Estimated by a model fitted to DFT

formula  symmetry  system  method  remark  result
monoclinic IGZO  No. 10  pair made of a fluorine interstitial and substitutional sulfur on the oxygen site, an ordered alloy  ML-DFT-HSE06  shallow levels aren't counted  E_CBM - E(3+/+) 1.94 eV
monoclinic zirconia  No. 14  pair made of a vanadium interstitial and substitutional hafnium on the zirconium site  ML-DFT-HSE06  shallow levels aren't counted  E(3+/2+) - E_VBM 2.31 eV
4H-SiC  P63mc  Cl on C's site next to Cr on Si's site  estimated DFT-HSE06  -  complex binding energy for EF at the CBM (positive means attraction) 1.32 eV
monoclinic hafnium oxide  -  pair made of the oxygen self-interstitial and substitutional aluminum on the hafnium site  surrogate DFT-HSE06  shallow levels aren't counted  E(−/3−) - E_VBM 2.78 eV
Si  Fd-3m  Mg migration by the interstitial mechanism, diamond-cubic, charge 0  estimated DFT-r2SCAN  -  migration barrier 1.21 eV
wurtzite gallium nitride  -  pair made of substitutional zinc on the gallium site and substitutional sodium on the gallium site  estimated DFT-HSE06  shallow levels aren't counted  E(2−/3−) - E_VBM 1.96 eV
HfZrO4  Pc  Li on Hf's site next to Ti on Hf's site, an ordered alloy  ML-DFT-HSE06  -  complex binding energy for EF at midgap (positive means attraction) 0.33 eV
bulk 2H-tungsten diselenide  -  migration of the tantalum interstitial, charge state 0  ML-predicted DFT-HSE06  -  migration barrier 1.57 eV
monoclinic gallium oxide  -  pair made of a nitrogen interstitial and substitutional iron on the gallium site  estimated DFT-HSE06  -  complex binding energy for Fe(Ga)^0 + N(i)^+ → (Fe(Ga)–N(i))^+ (positive means attraction) 0.11 eV
wurtzite aluminum nitride  -  pair made of the nitrogen self-interstitial and substitutional carbon on the nitrogen site  surrogate DFT-HSE06  shallow levels aren't counted  E(0/−) - E_VBM 3.58 eV
α-alumina  -  pair made of substitutional manganese on the aluminum site and substitutional carbon on the oxygen site  ML-predicted DFT-HSE06  -  complex binding energy for neutral defects (positive means attraction) 1.58 eV
quartz (silica)  No. 154  pair made of a sodium interstitial and a copper interstitial  ML-estimated DFT-HSE06  shallow levels aren't counted  E(0/2−) - E_VBM 7.69 eV
cubic gallium arsenide  -  pair made of a sodium interstitial and a chromium interstitial  ML-estimated DFT-HSE06  -  complex binding energy for neutral defects (positive means attraction) 0.26 eV
rhombohedral lanthanum aluminate  -  migration of the chromium interstitial, charge state 0  ML-predicted DFT-r2SCAN  -  migration barrier 1.5 eV